Values estimated by a neural network for known or invented materials (not first-principles results):

When CaSb2O4 (P42/mbc) is calculated with ML-r²SCAN shifted to the HSE06 gap, the direct-transition absorption coefficient α(589 nm) is 0.0 per μm.